Surrogate-model predictions

crystal, functional, remark, W_sep [J m-2]
cubic GeTe(100) deposited on rhombohedral AlF3(11-20), ML-predicted r2SCAN+rVV10, -, 0.25
monoclinic Pt3Si(10-1) deposited on cubic ScN(100), ML-predicted r2SCAN+rVV10, this method failed a lab check: work of separation, 1.97
tetragonal AlInP2(100) [zincblende (110)] deposited on orthorhombic LaAsTe(001), ML-predicted r2SCAN+rVV10, -, 0.68
cubic HoTl(111) deposited on trigonal Ti3O(0001), ML-predicted r2SCAN+rVV10, -, 3.07
R-3m PdCoO2(0001) on Pmn21 Cu3PSe4(010), ML-predicted r2SCAN+rVV10, this method failed a lab check: work of separation, 2.5
trigonal Ta2N(10-10) deposited on monoclinic NbTe2(10-1), ML-predicted r2SCAN+rVV10, -, 1.86
P42/mnm IrO2(101) on Pnma GdAlO3(110), ML-predicted r2SCAN+rVV10, this method failed a lab check: work of separation, 2.36
trigonal Tm2O2S(0001) deposited on rhombohedral Bi2Te2Se(0001), ML-predicted r2SCAN+rVV10, -, 0.31
hexagonal HfB2(0001) deposited on rhombohedral RbErO2(10-14), ML-predicted r2SCAN+rVV10, this method failed a lab check: work of separation, 1.55
tetragonal Pd4S(001) deposited on cubic Nb3Al2C(100), ML-predicted r2SCAN+rVV10, -, 4.98
orthorhombic IrSi(101) deposited on cubic NaI(100), ML-predicted r2SCAN+rVV10, this method failed a lab check: work of separation, 0.35
Au(001) on YB-ended YB2(11−21) (aluminium diboride structure), ML-predicted r2SCAN+rVV10, "this method has passed no lab check, and failed one on pairs that react", 2.71
tetragonal Mo5Si3(110) deposited on orthorhombic Mo2C(010), ML-predicted r2SCAN+rVV10, -, 4.49
cubic MgPd(110) deposited on cubic Si(110), ML-predicted r2SCAN+rVV10, this method failed a lab check: work of separation, 2.63
Pnma Ca2Ge(001) on Fddd RuAl2(001), ML-predicted r2SCAN+rVV10, -, 1.82
hexagonal Nb2GaC(0001) deposited on tetragonal InPS4(100), ML-predicted r2SCAN+rVV10, this method failed a lab check: work of separation, 3.14
cubic LaSe(100) deposited on orthorhombic Li2PdO2(001), ML-predicted r2SCAN+rVV10, this method failed a lab check: work of separation, 0.98
rhombohedral RbDyS2(10-11) deposited on monoclinic Ba3P14(010), ML-predicted r2SCAN+rVV10, -, 0.55
CuPd(110) on CaSnO3(001) (orthorhombic perovskite structure), ML-predicted r2SCAN+rVV10, this method failed a lab check: a work of adhesion's change between two substrates, 1.5
hexagonal MoP(0001) deposited on orthorhombic Ca3Ti2O7(110), ML-predicted r2SCAN+rVV10, this method failed a lab check: work of separation, 1.74
Ti-terminated CaTiO3(010)/W(110) interface, ML-predicted r2SCAN+rVV10, this method failed a lab check: a work of adhesion's change between two substrates, 2.67
tetragonal TaAs(101) deposited on rhombohedral LiPb(01-12), ML-predicted r2SCAN+rVV10, -, 1.51
Immm V3B4(001) on Fm-3m TiC(100), ML-predicted r2SCAN+rVV10, -, 6.02
Sn(100) on Al2O3(11−20) (corundum structure), ML-predicted r2SCAN+rVV10, this method failed a lab check: a work of adhesion's change between two substrates, 0.57
cubic TaC(100) deposited on cubic Pd3Sn(100), ML-predicted r2SCAN+rVV10, -, 2.91
Pnna BiTaO4(100) on P63mc ZnO(11-20), ML-predicted r2SCAN+rVV10, -, 1.51
trigonal Ti2O(0001) deposited on tetragonal ZrO2(001), ML-predicted r2SCAN+rVV10, this method failed a lab check: work of separation, 3.65
orthorhombic SrHfO3(010) deposited on tetragonal ZnSnP2(100), ML-predicted r2SCAN+rVV10, -, 0.6
tetragonal Pd4Se(100) deposited on cubic Pd(100), ML-predicted r2SCAN+rVV10, -, 3.55
orthorhombic Pd7Se4(010) deposited on orthorhombic GeS(001), ML-predicted r2SCAN+rVV10, this method failed a lab check: work of separation, 1.13
tetragonal V3B2(100) deposited on trigonal Ag2BaS2(10-11), ML-predicted r2SCAN+rVV10, this method failed a lab check: work of separation, 2.27
Pbam Pb3O4(100) on Pa-3 MgTe2(110), ML-predicted r2SCAN+rVV10, -, 0.71